MgCdGeAs<sub>4</sub> (space group P2<sub>1</sub>/c) | ML-r2SCAN+rVV10 | elastic shear modulus 26 GPa
PbP<sub>2</sub>O<sub>6</sub>F<sub>2</sub> (space group P-3) | ML-r2SCAN and r2SCAN+rVV10 | static relative permittivity 7
HfPd<sub>2</sub> (space group I4/mmm), (101) surface plane | ML-DFT (r2SCAN) | surface energy per unit area 1.9 J/m^2
ZnBe<sub>3</sub>Se<sub>4</sub> (space group P-43m), Dy atom occupying a Zn lattice site (Dy<sub>Zn</sub>) | an ML model of the study of a defect (r2SCAN, against HSE06's band edges, with one trapped carrier's self-interaction removed) (remark: further charges may be stable) | formation energy of the defect with the Fermi level at mid-gap, under growth conditions that favour it 2.6 eV